Predictions of a model fitted to DFT for possibly hypothetical materials:

With ML-r²SCAN, we obtain for Ti<sub>2</sub>N in contact with N-terminated diamond(001) a specific interface energy γ<sub>i</sub> of 1.84 J m-2. With ML-r²SCAN, we obtain for IrGa in contact with GaN(10-10) a specific interface energy γ<sub>i</sub> of 1.24 J m-2. Calculations on Tl in contact with GaAs(110) with ML-r²SCAN yield a specific interface energy γ<sub>i</sub> of 0.68 J m-2. With ML-r²SCAN, we obtain for Sc<sub>3</sub>In in contact with Si(111) a specific interface energy γ<sub>i</sub> of -0.61 J m-2. With ML-r²SCAN, we obtain for BePd in contact with ZnSe(001) a specific interface energy γ<sub>i</sub> of 0.99 J m-2. With ML-r²SCAN, we obtain for TiAl in contact with diamond(001) a specific interface energy γ<sub>i</sub> of 2.78 J m-2. With ML-r²SCAN, we obtain for LuSi in contact with GaN(000-1) a specific interface energy γ<sub>i</sub> of 0.17 J m-2. With ML-r²SCAN, we obtain for CaBi2 on In2AsP(001) a specific interface energy γ<sub>i</sub> of -0.29 J m-2. Calculations on PdCoO<sub>2</sub> in contact with β-Ga<sub>2</sub>O<sub>3</sub>(100) with ML-r²SCAN yield a specific interface energy γ<sub>i</sub> of 0.35 J m-2. With ML-r²SCAN, we obtain for ErPt2 on BP(110) a specific interface energy γ<sub>i</sub> of 1.34 J m-2. With ML-r²SCAN, we obtain for LaNi<sub>3</sub> in contact with Si(111), with Sb segregated at the interface a specific interface energy γ<sub>i</sub> of -0.90 J m-2. With ML-r²SCAN, we obtain for Os in contact with InGaP<sub>2</sub>(001) a specific interface energy γ<sub>i</sub> of 1.50 J m-2. With ML-r²SCAN, we obtain for MoNi<sub>4</sub> in contact with Si(110) a specific interface energy γ<sub>i</sub> of -0.77 J m-2. With ML-r²SCAN, we obtain for TaAl<sub>3</sub> in contact with SiGe(110) a specific interface energy γ<sub>i</sub> of 1.25 J m-2. Calculations on YZn3 on F-terminated diamond(111) with ML-r²SCAN yield a specific interface energy γ<sub>i</sub> of -4.73 J m-2. Calculations on Au<sub>3</sub>Cu in contact with O-terminated diamond(001) with ML-r²SCAN yield a specific interface energy γ<sub>i</sub> of -0.62 J m-2. With ML-r²SCAN, we obtain for NbIr<sub>3</sub> in contact with AlN(0001) a specific interface energy γ<sub>i</sub> of 2.56 J m-2. With ML-r²SCAN, we obtain for ZrZn in contact with α-Ga<sub>2</sub>O<sub>3</sub>(0001) a specific interface energy γ<sub>i</sub> of -3.57 J m-2. Calculations on RhO<sub>2</sub> in contact with F-terminated diamond(111) with ML-r²SCAN yield a specific interface energy γ<sub>i</sub> of -4.61 J m-2. With ML-r²SCAN, we obtain for HfMo2 on Si(110) a specific interface energy γ<sub>i</sub> of 0.17 J m-2. Calculations on Ti<sub>3</sub>Au in contact with AlN(0001) with ML-r²SCAN yield a specific interface energy γ<sub>i</sub> of 1.80 J m-2. With ML-r²SCAN, we obtain for Ti<sub>2</sub>Ga in contact with AlP(110) a specific interface energy γ<sub>i</sub> of 0.48 J m-2. Calculations on Ti<sub>2</sub>Ga in contact with AlGaAs<sub>2</sub>(001) with ML-r²SCAN yield a specific interface energy γ<sub>i</sub> of 0.44 J m-2. With ML-r²SCAN, we obtain for HfPt<sub>3</sub> in contact with In<sub>2</sub>AsP(001) a specific interface energy γ<sub>i</sub> of 1.08 J m-2. Calculations on Bi in contact with GaAs(110) with ML-r²SCAN yield a specific interface energy γ<sub>i</sub> of 0.64 J m-2. Calculations on C<sub>49</sub>-TiSi<sub>2</sub> in contact with α-Ga<sub>2</sub>O<sub>3</sub>(11-20) with ML-r²SCAN yield a specific interface energy γ<sub>i</sub> of -2.63 J m-2. With ML-r²SCAN, we obtain for V<sub>3</sub>Pt in contact with Si(001), with Ge segregated at the interface a specific interface energy γ<sub>i</sub> of 0.81 J m-2. Calculations on RuGa in contact with O-terminated diamond(001) with ML-r²SCAN yield a specific interface energy γ<sub>i</sub> of -1.86 J m-2. Calculations on ZrB<sub>2</sub> in contact with Si(110) with ML-r²SCAN yield a specific interface energy γ<sub>i</sub> of 1.71 J m-2. Calculations on Mg2La on AlN(0001) with ML-r²SCAN yield a specific interface energy γ<sub>i</sub> of 1.31 J m-2. Calculations on Ti<sub>3</sub>Sb in contact with InP(001) with ML-r²SCAN yield a specific interface energy γ<sub>i</sub> of -0.56 J m-2. Calculations on Zr in contact with diamond(110) with ML-r²SCAN yield a specific interface energy γ<sub>i</sub> of 2.31 J m-2.